Estimated by a model fitted to DFT

We ran estimated HSE06 on N on C's site next to S on Si's site in 3C-SiC (space group F-43m) and found that its complex binding energy for total charge +3 is -1.69 eV.
We ran ML-HSE06 on the 1NN complex of Ag at a site normally held by Si with Al on the Si sublattice in silicon and found that its binding energy of the complex formed via Ag_Si(+1) + Al_Si(-1) → Ag_Si–Al_Si(0) is 1.21 eV.
We ran ML-HSE06 on Cl in place of one O atom paired with I replacing an O atom in cuprite Cu2O (remark: shallow levels aren't counted) and found that its transition level above valence band (0/-2) is 1.72 eV.
We ran ML-r2SCAN on the +1 state of the interstitial Sc atom in MgO (rock-salt) and found that its migration barrier is 1.21 eV.
When Li on the Ga site paired with a N atom at an interstitial site in wurtzite GaN (space group P63mc) is calculated with estimated HSE06, the pair binding energy at total charge 0 is 2.67 eV.
When a Cd atom occupying a Si site next to Zr replacing a Si atom in α-quartz SiO2 is calculated with estimated HSE06, the binding energy (positive if they attract) (Cd_Si(0) + Zr_Si(0) → Cd_Si–Zr_Si(0)) is 0.88 eV.
When a Ca_Y substitution paired with an extra, interstitial C atom in C-type Y2O3 is calculated with ML-HSE06 (remark: shallow levels aren't counted), the E(+1/0) − E_VBM is 2.95 eV.
We ran ML-estimated HSE06 on the first-neighbour pair formed by F substituting for O and Te at a site normally held by O in zircon, ZrSiO4 and found that its binding energy (attraction positive) for F_O(+1) + Te_O(+2) → F_O–Te_O(+3) is -0.1 eV.
We ran estimated HSE06 on F substituting for O beside Ca at an In site in bixbyite In2O3 and found that its stabilization energy of the pair in Ca_In(-1) + F_O(+1) → Ca_In–F_O(0) is 0.73 eV.
When the As-on-In substitution paired with substitutional Li on the Zn site at nearest-neighbour distance in InGaZnO4 (space group P2/m) (an ordered alloy) is calculated with estimated HSE06 (remark: shallow levels aren't counted), the +1/-1 charge-state transition energy above the VBM is 2.83 eV.
When a nearest-neighbor pair of a N_i interstitial and zinc substituting for indium in zinc-blende InP is calculated with surrogate HSE06, the binding energy with the Fermi level at the conduction band's bottom is -0.12 eV.
We ran estimated HSE06 on a nearest-neighbor pair of Zr replacing a Mo atom and Y in place of one Mo atom in molybdenite (MoS2) (space group P63/mmc) and found that its pair binding energy (Y_Mo(-1) + Zr_Mo(-2) + 2 h⁺ → Y_Mo–Zr_Mo(-1)) is 0.13 eV.
We ran ML-estimated HSE06 on a H substitutional on Si neighboring the vanadium interstitial in zincblende Si0.5Ge0.5 (space group F-43m, no. 216) (modeled as an ordered alloy) and found that its binding energy of the complex (p-type limit, E_F = E_v, isolated defects minus complex) is 2.11 eV.
When substitutional Ti on the Al site paired with the vanadium interstitial in sapphire (Al$_{2}$O$_{3}$) is calculated with surrogate DFT-HSE06 (remark: shallow levels aren't counted), the (-1/-2) CTL above the VBM is 7.78 eV.
When mobile interstitial Fe [+4] in Hf0.5Zr0.5O2 in hafnia's polar orthorhombic form, with Hf and Zr in alternate (001) planes is calculated with ML-estimated HSE06, the migration barrier is 2.42 eV.
When a Zn atom at an interstitial site beside a Br_O substitution in wurtzite ZnO is calculated with estimated HSE06 (remark: shallow levels aren't counted), the +3/+1 charge-state transition energy above the VBM is 2.35 eV.